At the ML-r²SCAN with HSE06's shift level, glassy Si-Se-As (41 at.% Se and 4 at.% As, balance Si) (remark: a learned potential made the glass; this method failed a lab check) shows an estimated optical band gap Eg from the Tauc plot of 1.79 eV.
At the ML-r²SCAN with HSE06's shift level, glassy magnesium silicon tantalum tellurium oxide (Si/(Mg+Si+Ta+Te) = 0.32, Ta/(Mg+Si+Ta+Te) = 0.17, Te/(Mg+Si+Ta+Te) = 0.16) (remark: a learned potential made the glass; this method failed a lab check) shows an estimated optical band gap Eg from the Tauc plot of 4.63 eV.
At the ML-r²SCAN with HSE06's shift level, glassy lanthanum strontium oxide (La₀.₈₁Sr₀.₁₉O₁.₄₀₅) (remark: a learned potential made the glass; this method failed a lab check) shows an estimated optical band gap Eg from the Tauc plot of 4.69 eV.
According to ML-r²SCAN with HSE06's shift, amorphous Ge65Se19Te16 (remark: a learned potential made the glass; this method failed a lab check) has an estimated optical band gap Eg from the Tauc plot of 0.41 eV.